tetragonal copper gold arsenide CuAu$_{5}$As$_{4}$ (I4) / ML-r2SCAN meta-GGA / lowest plasmon: 13.3 eV
Nb4AlFe3Ni24 (C2/m) / ML-r2SCAN meta-GGA / lowest plasmon: 14.0 eV
monoclinic Ba$_{6}$Pt$_{2}$In intermetallic (C2/m) / ML-r2SCAN meta-GGA / lowest plasmon: 7.8 eV
Ca2Pd4As3 (I-4m2) / ML-r2SCAN meta-GGA / lowest plasmon: 13.6 eV
tetragonal yttrium niobium tungsten germanide YNbWGe$_{2}$ (I$\bar{4}$m2) / ML-r2SCAN meta-GGA / lowest plasmon: 18.4 eV
tetragonal yttrium cobalt silicide YCo$_{9}$Si$_{2}$ (I4$_{1}$/amd) / ML-r2SCAN meta-GGA / lowest plasmon: 17.4 eV
hexagonal La$_{2}$Ni$_{3}$Al intermetallic (P$\bar{6}$m2) / ML-r2SCAN meta-GGA / lowest plasmon: 12.0 eV
tetragonal MgMoPt$_{6}$ intermetallic (P4/mmm) / ML-r2SCAN meta-GGA / lowest plasmon: 22.1 eV
Sr4Y6Mg5Mn6V20Au9 (Cm) / ML-r2SCAN meta-GGA / lowest plasmon: 12.7 eV
Y2GaInGe (Pmmn) / ML-r2SCAN meta-GGA / lowest plasmon: 13.7 eV
orthorhombic LaAgCa$_{2}$ intermetallic (Cmcm) / ML-r2SCAN meta-GGA / lowest plasmon: 9.5 eV
monoclinic zirconium titanium indium carbide Zr$_{4}$Ti$_{2}$In$_{3}$C$_{3}$ (C2/c) / ML-r2SCAN meta-GGA / lowest plasmon: 15.2 eV
monoclinic Ti$_{2}$AgGe$_{2}$Au (P2/c) / ML-r2SCAN meta-GGA / lowest plasmon: 15.3 eV
Mg5N (Cmmm) / ML-r2SCAN meta-GGA / lowest plasmon: 11.2 eV
monoclinic SrPtAuAg$_{2}$ intermetallic (P2$_{1}$/m) / ML-r²SCAN+rVV10 / lowest plasmon: 8.9 eV
hexagonal HfZn$_{2}$ intermetallic (P6$_{3}$/mmc) / ML-r2SCAN meta-GGA / lowest plasmon: 15.1 eV
monoclinic Zr$_{8}$Ta$_{8}$CoRu$_{3}$ intermetallic (P2$_{1}$/m) / ML-r2SCAN meta-GGA / lowest plasmon: 18.6 eV
tetragonal Mn$_{2}$ZnGa$_{2}$Ru$_{4}$PtRh$_{6}$ (P4/mmm) / ML-r2SCAN meta-GGA / lowest plasmon: 18.2 eV
monoclinic Lu$_{2}$Mn$_{6}$Ga$_{2}$Ni$_{12}$Ge$_{13}$ (P2$_{1}$/m) / ML-r2SCAN meta-GGA / lowest plasmon: 17.9 eV
monoclinic MnHfGa$_{2}$ intermetallic (P2$_{1}$/m) / ML-r2SCAN meta-GGA / lowest plasmon: 16.3 eV
orthorhombic manganese arsenide Mn$_{3}$As$_{2}$ (Ibam) / ML-r2SCAN meta-GGA / lowest plasmon: 17.4 eV
tetragonal MgNb$_{2}$Rh$_{2}$ intermetallic (P4/mbm) / ML-r2SCAN meta-GGA / lowest plasmon: 12.8 eV
V2GaSi (Amm2) / ML-r2SCAN meta-GGA / lowest plasmon: 19.3 eV
rhombohedral Ra$_{7}$Ru$_{4}$O$_{15}$Cl$_{2}$ (R$\bar{3}$m) / ML-r2SCAN meta-GGA / lowest plasmon: 1.5 eV